We take the ML-estimated Young's modulus of the manganese aluminum cobalt boride Mn2Al0.7Co0.3B2 to be 288 GPa.